Approximate values from a learned model for materials that may not exist (not calculations):

When ScTa<sub>3</sub>Sb<sub>8</sub>N<sub>6</sub>O<sub>20</sub> in C2/m, No. 12 is calculated with ML-DD-r²SCANH with spin-orbit coupling, the estimated VBM–CBM gap is 3.39 eV.
When LiInF4 in I41/a is calculated with ML-HSE06, the estimated VBM–CBM gap is 6.77 eV.
When Pb2MgO5 in Cmcm is calculated with ML-DD-r²SCANH with spin-orbit coupling, the estimated VBM–CBM gap is 2.19 eV.
We ran ML-HSE06+D3 on HgZn<sub>2</sub>Te<sub>3</sub> in Imm2, No. 44 and found that its estimated VBM–CBM gap is 1.43 eV.
We ran ML-HSE06 on LiCaUF8 in I-4 and found that its estimated VBM–CBM gap is 3.43 eV.
We ran ML-HSE06 on K<sub>2</sub>Zn<sub>6</sub>O<sub>7</sub> in Pnnm, No. 58 and found that its estimated VBM–CBM gap is 2.66 eV.
When Li<sub>2</sub>BaSb<sub>4</sub>O<sub>8</sub> in P2/m, No. 10 is calculated with ML-DD-r²SCANH with spin-orbit coupling, the estimated VBM–CBM gap is 4.40 eV.
When Y<sub>4</sub>TiSi<sub>2</sub>O<sub>9</sub>F<sub>6</sub> in Cmcm, No. 63 is calculated with ML-HSE06, the estimated VBM–CBM gap is 4.83 eV.
When Tm<sub>2</sub>CdGa<sub>2</sub>Te<sub>7</sub> in P2<sub>1</sub>2<sub>1</sub>2, No. 18 is calculated with ML-HSE06 (remark: 4f levels left out), the estimated VBM–CBM gap is 1.37 eV.
We ran ML-HSE06 on Ca<sub>8</sub>AsCu<sub>5</sub> in I-4, No. 82 and found that its estimated VBM–CBM gap is 0.00 eV.
When Al8GeO14 in Pmc21 is calculated with ML-HSE06, the estimated VBM–CBM gap is 4.82 eV.
We ran ML-HSE06 on Rb7Na7Mg2O9 in P63/mmc and found that its estimated VBM–CBM gap is 3.03 eV.
When AgSc(TeO<sub>3</sub>)<sub>2</sub> in Pnma, No. 62 is calculated with ML-HSE06, the estimated VBM–CBM gap is 4.07 eV.
We ran ML-HSE06 on BO<sub>2</sub>N in Cm, No. 8 and found that its estimated VBM–CBM gap is 4.81 eV.
We ran ML-HSE06 on RhNiRu<sub>3</sub> in P2<sub>1</sub>/m, No. 11 and found that its estimated VBM–CBM gap is 0.00 eV.
When ZnMoN<sub>2</sub> in P6<sub>3</sub>/mmc, No. 194 is calculated with ML-HSE06, the estimated VBM–CBM gap is 0.89 eV.